ML estimates (not first-principles results):

Calculations on a PtSn<sub>2</sub>/Ge (111) Schottky junction with ML-r²SCAN with HSE06 band edges (remark: this method failed a lab check) yield an n-type Schottky barrier of 0.71 eV.